{"compound": "ZnS2O6F2", "space_group": "P-3", "method": "ML-r2SCAN+rVV10", "remark": "without LO-TO splitting", "highest zone-center phonon frequency [cm-1]": 1260}
{"compound": "CeAl4", "space_group": "I4/mmm", "system": "(101) surface plane", "method": "ML-r²SCAN", "work function [eV]": 3.24}
{"compound": "β-Al0.75In0.5Ga0.75O3/β-AlIn0.25Ga0.75O3 heterojunction grown on β-Al1.25Ga0.75O3(001)", "method": "an ML model of a dielectric-dependent hybrid + spin-orbit coupling", "remark": "this method failed a lab check", "electron barrier from the first layer into the second [eV]": 0.61}
{"compound": "Ca(O2)4", "space_group": "R-3m", "method": "ML-r²SCAN", "remark": "without LO-TO splitting", "highest zone-center phonon frequency [cm-1]": 1551}
{"compound": "Cr(110)/BP(110) interface", "method": "ML-r2SCAN+rVV10 with HSE06 band edges", "electron barrier [eV]": 1.21}
{"compound": "BeGeP2", "space_group": "Pca2_1", "system": "(010) surface plane", "method": "ML-r²SCAN", "surface energy [J/m2]": 0.98}
{"compound": "MoGe2(101) [Pnma]/TmN(100) [Fm-3m]", "method": "ML-r2SCAN+rVV10 with HSE06 band edges", "remark": "this method failed a lab check; 4f levels left out", "electron barrier [eV]": -0.10}
{"compound": "aluminum silicon oxynitride glass (Si/(Al+Si) = 0.46, N/(N+O) = 0.43)", "method": "ML-r²SCAN", "remark": "a learned potential made the glass", "static dielectric constant": 8.2}
{"compound": "Ga0.43Sn0.38W0.19O1.98 glass", "method": "ML-r²SCAN", "remark": "a learned potential made the glass", "static dielectric constant": 12.5}
{"compound": "Gd6MgZnAg6O16", "space_group": "Amm2", "method": "ML-r²SCAN", "shear modulus [GPa]": 35.9}
{"compound": "Ru8Cu2Y", "space_group": "C2/m", "method": "ML-r²SCAN", "plasma frequency [eV]": 3.46}
{"compound": "Hf-doped Ru at 500 K", "method": "ML-r²SCAN", "free energy of segregation to grain boundaries [eV]": -0.48}
{"compound": "Mg0.76Al0.19Ti0.05O1.15 glass", "method": "ML-HSE", "remark": "a learned potential made the glass", "estimated gap with tail states [eV]": 4.53}
{"compound": "Mg10VZn4Cd3O19", "space_group": "Imm2", "method": "ML-r2SCAN+U", "estimated band gap [eV]": 0.96}
{"compound": "C12H14Ta4O5", "space_group": "P-1", "method": "ML-r2SCAN+rVV10", "mean electron effective mass [m_e]": 7.3}
{"compound": "PtF4(100) [Fdd2] on an Al2O3(01-12) [R-3c] substrate, coincidence cell 3", "method": "ML-r2SCAN+rVV10", "remark": "this method failed a lab check", "work of separation [J/m²]": 1.43}
{"compound": "Th3Nb6Si2N4", "space_group": "Cmcm", "system": "(001) surface", "method": "ML-r²SCAN", "surface energy [J/m2]": 1.90}
{"compound": "crystalline Hf3TaC4–Al2O3 interface, with 4.5 O/nm² at the interface", "method": "ML-r²SCAN", "remark": "a learned potential made the glass; this method failed a lab check", "effective work function [eV]": 3.73}
{"compound": "V", "space_group": "Fm-3m", "system": "dilute Mo solute", "method": "ML-r²SCAN", "heat of solution from its element [eV]": -0.24}
{"compound": "Zr2CuSi2", "space_group": "C2/m", "method": "ML-r²SCAN", "plasma frequency [eV]": 3.07}
{"compound": "Co0.59Ta0.26B0.15 glass", "method": "ML-r²SCAN", "remark": "a learned potential made the glass", "formation energy [eV/atom]": -0.05}
{"compound": "HfV2O7", "space_group": "Pc", "method": "ML-r²SCAN", "mean electron effective mass [m_e]": 1.76}
{"compound": "Be2Ge2AsP3", "space_group": "C2", "system": "O-on-P substitution (O_P), in the growth environment that most promotes this defect", "method": "ML-r2SCAN with HSE06 band edges", "remark": "further charges may be stable", "formation energy with Fermi level in mid gap [eV]": 3.65}
{"compound": "La5MgRu4", "space_group": "P4/mmm", "method": "ML-r²SCAN", "bulk modulus [GPa]": 65}
{"compound": "GdAlWO6", "space_group": "P2/c", "system": "temperature: 300 K", "method": "ML-r²SCAN", "isotopically pure lattice thermal conductivity [W/(m K)]": 5.4}
{"compound": "CaLa2O4", "space_group": "Fd-3m", "method": "ML-r2SCAN+rVV10", "mean electron effective mass [m_e]": 0.69}
{"compound": "ReTeSCl4", "space_group": "I-4", "method": "ML-r2SCAN+rVV10", "estimated band gap [eV]": 2.17}
{"compound": "Be3Ru–HfSiO4 interface", "method": "ML-r²SCAN", "remark": "a learned potential made the glass", "unrelaxed work of separation [J/m²]": 2.46}
{"compound": "GeSrTe4", "space_group": "P4/nbm", "method": "ML-r2SCAN+rVV10", "mean electron effective mass [m_e]": 0.34}
{"compound": "NiSnOS", "space_group": "P-1", "method": "ML-r²SCAN", "electronic permittivity": 10.7}
{"compound": "tantalum silicon magnesium yttrium oxynitride glass (Si/(Ta+Si+Mg+Y) = 0.33, Mg/(Ta+Si+Mg+Y) = 0.13, Y/(Ta+Si+Mg+Y) = 0.02, N/(N+O) = 0.17)", "method": "ML-r²SCAN", "remark": "a learned potential made the glass", "formation energy [eV/atom]": -2.59}
{"compound": "MoTe2", "space_group": "P-6m2", "system": "O-on-Te substitution (O_Te)", "method": "ML-r2SCAN+rVV10 with HSE06 band edges", "remark": "further charges may be stable", "transition level above valence band (0/-1) [eV]": 1.35}